Estimated by a model fitted to DFT

{"formula": "monoclinic ZrO2", "sg": "P21/c", "case": "Be in place of one Zr atom next to a K atom occupying a Zr site", "xc": "estimated HSE06", "remark": "shallow levels aren't counted", "E(-3/-5) − E_VBM [eV]": 2.66}
{"formula": "silicon", "case": "Na interstitial directly beside the S_Si substitutional defect", "xc": "ML-predicted HSE06", "remark": "shallow levels aren't counted", "+1/0 ionization level above the VBM [eV]": 1.04}